Estimates, from a fitted model

# ML-estimated bulk modulus [gigapascals]; ML-estimated volume per atom [Å³]; ML-estimated θ_D [K]; ML-estimated highest phonon frequency ω_max [cm^-1]; ML-estimated thermal conductivity [W/mK]
Al₀.₀₄Si₀.₉₆H₀.₀₁₉O₁.₉₈₄, 64 13.16 615 1242 5.8
Ba₁₄Ga₈Ge₃, 26.7 34.9 161 166 0.51
LiMg₂CdBr₇, 21.5 26.8 173 338 0.71
LuCuAsO, 114 15.07 257 469 6.5
P6/mmm H4P4BrNO6, 18.6 13.41 281 2579 2.01
La₉Te₇O₂₇, 76 16.06 306 735 1.84
PbYO₂Br, 53 19.85 216 554 1.58
Ba₂CaTl₂(MgO₄)₂, 103 14.53 337 605 1.74
O₂₅Ge₉, 37.3 14.23 371 1034 7.0
GdMn0.98Zn0.02O3, 172 11.69 433 636 2.84
Ta₀.₇₉W₀.₂₁, 216 17.53 274 182 46.2
Ir₀.₃Co₀.₇, 239 12.15 408 252 63
La6InCo3AsO16, 142 13.17 395 745 1.99
I4/mcm V0.9409Cr0.0291As2, 135 15.83 457 341 4.67
O₃Sm₀.₈₄Y₁.₁₆, 148 14.79 443 614 3.75
NdGaAsO₀.₉₃F₀.₀₇, 81 19.35 286 494 3.05
RbCrAs₂O₇, 55 14.26 380 965 2.77
K₃Nb₄Re₃O₂₂, 61 14.97 322 1041 1.91
Hf₃PtFe₈, 168 14.02 350 309 12.2
Ta₀.₂₇W₀.₇₃B, 345 10.38 548 676 39.8
KV2AgO6, 41.2 15.00 282 964 1.17
CdSb₂, 34.4 31.0 175 183 2.11
PtH, 215 8.83 262 739 45.2
Tb₂Ni₂Y₀.₀₇In₀.₉₃, 78 20.5 254 222 19.8
Sm2BaAl2O7, 157 12.22 528 730 3.16
CdTeF₈, 25.4 14.52 237 692 1.50
Mg0.99Mn0.01O2H2, 40.8 8.19 576 4014 15.7
NaCr4InO8, 179 10.72 519 703 5.2
KNiBr3, 19.5 27.5 159 248 1.01
Y₄Ge₅O₁₆, 141 13.00 500 896 5.3
Ag₃Ge₀.₄₁W₀.₅₉C₂, 120 14.73 260 910 4.10
Ba₃MoSb₀.₃Nb₀.₇O₈.₅, 69 15.51 324 932 1.20